Crystal & Symmetry & System & Theory & Remark & Result \\
\hline
Bi2O2S & I4/mmm & H interstitial defect (H_i) & an ML model of the study of a defect (r2SCAN, against HSE06's band edges) & further charges may be stable & defect's formation energy in mid-gap, under the growth that favours it 0.60 eV \\
Cd4Ta2O9 & P-3c1 & H interstitial defect (H_i) & an ML model of the study of a defect (r2SCAN, against HSE06's band edges) & further charges may be stable & defect's formation energy in mid-gap, under the growth that favours it 0.11 eV \\
Ba2P2S6 & P4/mmm & F on S's site, in the growth that favours it most & ML-r2SCAN with HSE06 band edges & further charges may be stable & formation energy with Fermi level in mid gap 1.32 eV \\
Zn2SiO4 phase II & - & H interstitial defect (H_i) & an ML model of the study of a defect (r2SCAN, against HSE06's band edges) & further charges may be stable & defect's formation energy in mid-gap, under the growth that favours it 0.50 eV \\
MgAu2F8 & P21/c & Se on F's site, in the growth that favours it most & ML-r2SCAN with HSE06 band edges & further charges may be stable & formation energy with Fermi level in mid gap 4.74 eV \\
CaCo2O4 & Pnma & substitutional Cl impurity at the O site (Cl_O), optimal growth conditions for forming the defect & ML-r2SCAN with HSE06 band edges & further charges may be stable & formation energy with Fermi level in mid gap 3.17 eV \\
Al2CTe & I-42d & Ni interstitial defect (Ni_i) & an ML model of the study of a defect (r2SCAN, against HSE06's band edges) & further charges may be stable & defect's formation energy in mid-gap, under the growth that favours it 2.32 eV \\
LiGaZrSn2Ta2O13 & C2221 & Fe interstitial defect (Fe_i) & an ML model of the study of a defect (r2SCAN, against HSE06's band edges) & further charges may be stable & defect's formation energy in mid-gap, under the growth that favours it -0.46 eV \\
SrCuSeF & P4/nmm & substitutional Mg impurity at the Cu site (Mg_Cu), optimal growth conditions for forming the defect & ML-r2SCAN with HSE06 band edges & further charges may be stable & formation energy with Fermi level in mid gap 1.95 eV \\
Mg2HgS3 & Fdd2 & interstitial F & an ML model of the study of a defect (r2SCAN+rVV10, against HSE06's band edges) & further charges may be stable & defect's formation energy in mid-gap, under the growth that favours it 1.26 eV \\
GaInO4Zn & Cmcm & samarium dopant on an indium site, in the growth that favours it most & ML-r2SCAN with HSE06 band edges & further charges may be stable & formation energy with Fermi level in mid gap 0.68 eV \\
SrAlBiP4S7 & P-1 & Bi vacancy, in the growth that favours it most & ML-r2SCAN+rVV10 with HSE06 band edges & further charges may be stable & formation energy with Fermi level in mid gap 1.21 eV \\
Ag2In2Se3S & C2 & Li interstitial defect (Li_i) & an ML model of the study of a defect (r2SCAN+rVV10, against HSE06's band edges) & further charges may be stable & defect's formation energy in mid-gap, under the growth that favours it 0.60 eV \\
CaAs2O6 & P-31m & Ca-site vacancy (V_Ca), optimal growth conditions for forming the defect & ML-r2SCAN with HSE06 band edges & further charges may be stable & formation energy with Fermi level in mid gap 2.56 eV \\
MoO2F2 & R32 & F-site vacancy (V_F), optimal growth conditions for forming the defect & ML-r2SCAN with HSE06 band edges & further charges may be stable & formation energy with Fermi level in mid gap 0.08 eV \\
Ca2WTeO8 & I-4 & substitutional I impurity at the O site (I_O), optimal growth conditions for forming the defect & ML-r2SCAN with HSE06 band edges & further charges may be stable & formation energy with Fermi level in mid gap 3.25 eV \\
NaCuThS3 & Cmcm & Ni interstitial defect (Ni_i) & an ML model of the study of a defect (r2SCAN+rVV10, against HSE06's band edges, with one trapped carrier's self-interaction removed) & further charges may be stable & defect's formation energy in mid-gap, under the growth that favours it 1.23 eV \\
MgB2C2 & Cmce & Ga on Mg's site, in the growth that favours it most & ML-r2SCAN with HSE06 band edges & further charges may be stable & formation energy with Fermi level in mid gap 1.31 eV \\
ScTaO4 & Pnc2 & substitutional Cu impurity at the Sc site (Cu_Sc) & an ML model of the study of a defect (r2SCAN, against HSE06's band edges, with one trapped carrier's self-interaction removed) & further charges may be stable & defect's formation energy in mid-gap, under the growth that favours it 0.50 eV \\
ZnSiO3 & C2/c & interstitial H, in the growth that favours it most & ML-r2SCAN with HSE06 band edges & further charges may be stable & formation energy with Fermi level in mid gap 0.57 eV \\
CsYSnTe3 & P21/m & Cs self-interstitial (Cs_i), optimal growth conditions for forming the defect & ML-r2SCAN with HSE06 band edges & further charges may be stable & formation energy with Fermi level in mid gap 2.15 eV \\
ZrSnF6 & R-3 & F self-interstitial (F_i), optimal growth conditions for forming the defect & ML-r2SCAN with HSE06 band edges & further charges may be stable & formation energy with Fermi level in mid gap -0.28 eV \\
MgGeSb2 & I-42d & C on Sb's site, in the growth that favours it most & ML-r2SCAN+rVV10 with HSE06 band edges & further charges may be stable & formation energy with Fermi level in mid gap 2.40 eV \\
La3BiO6 & R-3 & I interstitial defect (I_i) & an ML model of the study of a defect (r2SCAN, against HSE06's band edges) & further charges may be stable & defect's formation energy in mid-gap, under the growth that favours it 3.17 eV \\